hexagonal Ru(0001) contact on monoclinic Zn2V2O7(110) / ML-r²SCAN+rVV10 with HSE06 band edges (remark: this method failed a lab check) / n-type barrier height 0.41 eV
hexagonal TaB2(10-11) contact on tetragonal HfO2(100) / ML-r²SCAN+rVV10 with HSE06 band edges (remark: this method failed a lab check) / n-type barrier height 2.16 eV
P63/mmc Ru(0001) on Ia-3 Y2O3(110) / ML-r²SCAN+rVV10 with HSE06 band edges (remark: this method failed a lab check) / n-type barrier height 2.18 eV
P63mc MoN(10-10) on Fddd Sc2Te3(001) / ML-r²SCAN+rVV10 with HSE06 band edges (remark: this method failed a lab check) / n-type barrier height 0.21 eV
trigonal NiTe2(0001) contact on cubic CdS(111)A / ML-r²SCAN+rVV10 with HSE06 band edges (remark: this method failed a lab check) / n-type barrier height 1.03 eV
orthorhombic Mo2C(010) contact on fluorite CaF2(111) / ML-r²SCAN+rVV10 with HSE06 band edges (remark: this method failed a lab check) / n-type barrier height 2.83 eV
P63/mmc TiSe(10-10) on C2/m Ga2O3(100) / ML-r²SCAN+rVV10 with HSE06 band edges (remark: this method failed a lab check) / n-type barrier height 0.44 eV
tetragonal NbAs(001) contact on wurtzite-derived Zn2PN3(100) / ML-r²SCAN+rVV10 with HSE06 band edges (remark: this method failed a lab check) / n-type barrier height 1.85 eV
Fm-3m Cu(111) on Pnma Ca2Sn(001) / ML-r²SCAN+rVV10 with HSE06 band edges (remark: this method failed a lab check) / n-type barrier height 0.40 eV
hexagonal LaZn5(10-10) contact on hexagonal Si3N4(10-10) / ML-r²SCAN+rVV10 with HSE06 band edges (remark: this method failed a lab check) / n-type barrier height 3.52 eV
cubic SrPd2(100) contact on hexagonal BN(0001) / ML-r²SCAN+rVV10 with HSE06 band edges (remark: this method failed a lab check) / n-type barrier height 1.49 eV
Immm V3B4(001) on I-42d ZnSiAs2(101) / ML-r²SCAN+rVV10 with HSE06 band edges (remark: this method failed a lab check) / n-type barrier height 1.12 eV
I4/mmm Gd2BiO2(101) on Pna21 MgSiN2(010) / ML-r²SCAN+rVV10 with HSE06 band edges (remark: this method failed a lab check; 4f levels left out) / n-type barrier height 2.74 eV
Pm-3m ZrIr3(110) on P21/c Ag2SiS3(10-1) / ML-r²SCAN+rVV10 with HSE06 band edges (remark: this method failed a lab check) / n-type barrier height 1.22 eV
Cmcm TiSi2(010) on Pa-3 MgSe2(100) / ML-r²SCAN+rVV10 with HSE06 band edges (remark: this method failed a lab check) / n-type barrier height 1.51 eV
fcc Ag(111) contact on tetragonal SnO2(100) / ML-r²SCAN+rVV10 with HSE06 band edges (remark: this method failed a lab check) / n-type barrier height -0.36 eV
cubic DyH2(111) contact on rock-salt MgO(100) / ML-r²SCAN+rVV10 with HSE06 band edges (remark: this method failed a lab check; 4f levels left out) / n-type barrier height 2.50 eV
P63/mmc Os(0001) on P-3m1 La2O3(01-11) / ML-r²SCAN+rVV10 with HSE06 band edges (remark: this method failed a lab check) / n-type barrier height 2.46 eV
cubic ZrIr3(110) contact on cubic ZnSe(110) / ML-r²SCAN+rVV10 with HSE06 band edges (remark: this method failed a lab check) / n-type barrier height 0.83 eV
rhombohedral Ni3S2(01-12) contact on monoclinic BiScO3(010) / ML-r²SCAN+rVV10 with HSE06 band edges (remark: this method failed a lab check) / n-type barrier height 1.03 eV
trigonal HfTe2(0001) contact on rhombohedral RbErS2(10-14) / ML-r²SCAN+rVV10 with HSE06 band edges (remark: this method failed a lab check; 4f levels left out) / n-type barrier height 2.53 eV
bcc Na(110) contact on rhombohedral TiNb3O6(10-11) / ML-r²SCAN+rVV10 with HSE06 band edges (remark: this method failed a lab check) / n-type barrier height 0.43 eV
hexagonal Ti2AlC(0001) contact on hexagonal WS2(0001) / ML-r²SCAN+rVV10 with HSE06 band edges (remark: this method failed a lab check) / n-type barrier height 0.66 eV
rhombohedral Ti8C5(01-12) contact on tetragonal ThOTe(001), lattice match 2 / ML-r²SCAN+rVV10 with HSE06 band edges (remark: this method failed a lab check) / n-type barrier height -0.33 eV
hexagonal MgB2(10-10) contact on cubic GaN(110) / ML-r²SCAN+rVV10 with HSE06 band edges (remark: this method failed a lab check) / n-type barrier height 0.73 eV
cubic CoSi(110) contact on hexagonal MoSe2(0001) / ML-r²SCAN+rVV10 with HSE06 band edges (remark: this method failed a lab check) / n-type barrier height 0.64 eV
P63/mmc Ti3Al(10-10) on Pnma YF3(101) / ML-r²SCAN+rVV10 with HSE06 band edges (remark: this method failed a lab check) / n-type barrier height 2.65 eV
cubic ZrN(100) contact on InSe(0001) [P63/mmc] / ML-r²SCAN+rVV10 with HSE06 band edges (remark: this method failed a lab check) / n-type barrier height 0.19 eV
Pm-3m TbMg(100) on I-42m Cu2ZnGeSe4(001) / ML-r²SCAN+rVV10 with HSE06 band edges (remark: this method failed a lab check; 4f levels left out) / n-type barrier height 0.40 eV
fcc Pb(100) contact on cubic ZnS(110) / ML-r²SCAN+rVV10 with HSE06 band edges (remark: this method failed a lab check) / n-type barrier height 1.44 eV
P6422 TaSi2(0001) on R3c Ag3AsS3(11-20) / ML-r²SCAN+rVV10 with HSE06 band edges (remark: this method failed a lab check) / n-type barrier height 1.19 eV
rutile RuO2(100) contact on cubic SrTe(100) / ML-r²SCAN+rVV10 with HSE06 band edges (remark: this method failed a lab check) / n-type barrier height 1.75 eV